Calculated results with some random noise added

Task: estimate the approximate HSE result for the C-B pair (C_O–B_Si) in quartz (silica) (P3₂21, No. 154).
Answer: association energy for (B_Si-C_O) (q = 0) formed from B_Si (q = 0) + C_O (q = 0) (energy cost of separating the pair) 3.69 eV

Q: What does approximate HSE give for the Zr-F pair (Zr_Sc–F_O) in cubic scandia?
A: The trap level E_t − E_v (2-/-) is 5.39 eV.

Task: estimate the approximate HSE result for the Y-C pair (Y_Zr–C_O) in monoclinic zirconium dioxide (P2₁/c, No. 14).
Answer: trap level E_t − E_v (2+/3+) 2.85 eV

Q: What does approximate HSE give for the Bi-As pair (Bi_Ge–As_Ge) in α-germanium?
A: The association energy for (As_Ge-Bi_Ge) (q = +2) formed from As_Ge (q = +1) + Bi_Ge (q = +1) (energy cost of separating the pair) is -0.43 eV.

Task: estimate the approximate HSE result for the vacancy-N pair (V_O–N_O) in rutile germania (P4₂/mnm, No. 136).
Answer: association energy for (N_O-V_O) (q = -1) formed from N_O (q = -1) + V_O (q = 0) (energy cost of separating the pair) 0.38 eV

Task: estimate the approximate r²SCAN result for Ru interstitial migration in bulk 2H-tungsten disulfide (P6₃/mmc, No. 194) (q=0, unpaired electrons: 2).
Answer: (0 0 1) in-plane migration barrier 0.78 eV

Q: What does approximate HSE give for S on C's site next to interstitial N in 4H-SiC (P63mc) (remark: N_i can rearrange into a lower defect)?
A: The association energy for Fermi level at the conduction band minimum (energy cost of separating the pair) is 0.92 eV.

Task: estimate the approximate r²SCAN result for Ag interstitial migration in monoclinic hafnia (P2₁/c, No. 14) (q=+2, unpaired electrons: 1).
Answer: (1 0 0) in-plane migration barrier 2.41 eV

Q: What does approximate HSE give for a B-vacancy complex (V_Si–B_Si) in diamond cubic silicon?
A: The association energy for neutral defects (energy cost of separating the pair) is 1.13 eV.

Task: estimate the approximate HSE result for the O-Sn pair (Oᵢ–Sn_Ga) in monoclinic gallium(III) oxide (remark: Sn_Ga–O_i(+1) is lower with its parts further apart).
Answer: trap level E_t − E_v (+/2+) 0.92 eV

Q: What does approximate HSE give for the vacancy-Al pair (V_O–Al_Ti) in rutile titanium dioxide (P4₂/mnm, No. 136) (remark: sensitive to the host's soft mode)?
A: The association energy for neutral defects (energy cost of separating the pair) is 3.29 eV.

Task: estimate the approximate HSE result for Ag migration by the interstitial mechanism in BN (F-43m) (zinc-blende, charge 0, unpaired electrons: 1).
Answer: E_mig for 3D diffusion 2.91 eV

Task: estimate the approximate HSE result for Zn on Sn's site next to Zn on Sn's site in rutile SnO2 (P42/mnm) (remark: the host may rearrange around Zn_Sn–Zn_Sn(-1)).
Answer: association energy for (Zn_Sn-Zn_Sn) (q = -1) formed from Zn_Sn (q = -1) + Zn_Sn (q = 0) (energy cost of separating the pair) 1.1 eV

Task: estimate the approximate HSE result for the vacancy-Ti pair (V_O–Ti_Mg) in periclase (magnesium oxide).
Answer: association energy for Fermi level in the middle of the gap (energy cost of separating the pair) -0.49 eV

Q: What does approximate HSE give for Ga on Zn's site next to Zn on Ga's site in InGaZnO4 (P2/m) (an ordered alloy)?
A: The association energy for neutral defects (energy cost of separating the pair) is 2.66 eV.

Task: estimate the approximate HSE result for the H-Si pair (Hᵢ–Si_La) in hexagonal lanthana.
Answer: trap level E_t − E_v (0/2+) 3.15 eV